Surrogate-model predictions

## I-4 Zr3Te (100) deposited on I4/mmm SnF4 (001)
surrogate r²SCAN+rVV10 results
remark: this method failed a lab check: work of separation
W_sep: 3.9 J/m^2

## Im-3m V (110) deposited on Fd-3m LaMg2 (110)
surrogate r²SCAN+rVV10 results
W_sep: 2.6 J/m^2

## Pnma ZrGe (010) deposited on P6/mmm TaB2 (0001)
surrogate r²SCAN+rVV10 results
W_sep: 3.7 J/m^2

## Fm-3m Cu (100) deposited on P63/mmc Cd (0001)
surrogate r²SCAN+rVV10 results
W_sep: 2.2 J/m^2

## Aem2 Ta3S2(010) on I-42m Cu2ZnGeSe4(001)
surrogate r²SCAN+rVV10 results
remark: this method failed a lab check: work of separation
W_sep: 0.4 J/m^2

## Im-3m W (110) deposited on P63/mmc Tm (0001)
surrogate r²SCAN+rVV10 results
W_sep: 3.7 J/m^2

## P6/mmm LaZn5(0001) on Fm-3m SrF2(111)
surrogate r²SCAN+rVV10 results
remark: this method failed a lab check: work of separation
W_sep: 0.5 J/m^2

## P-3m1 CaMg2Bi2 (0001) deposited on Immm LiC (011)
surrogate r²SCAN+rVV10 results
W_sep: 0.8 J/m^2

## P-6m2 NbN(10-11) on P2/c YTaO4(001)
surrogate r²SCAN+rVV10 results
remark: this method failed a lab check: work of separation
W_sep: 2.3 J/m^2

## P63/mmc Ti3Al (0001) deposited on Pnnm PtGe2 (010)
surrogate r²SCAN+rVV10 results
W_sep: 3.2 J/m^2

## CaF2 (111)/Tl (0001) interface
surrogate r²SCAN+rVV10 results
remark: this method failed a lab check: a work of adhesion's change between two substrates
W_sep: 0.3 J/m^2

## Pm-3m TiRe (110) deposited on P21/m MoTe2 (001)
surrogate r²SCAN+rVV10 results
W_sep: 2.2 J/m^2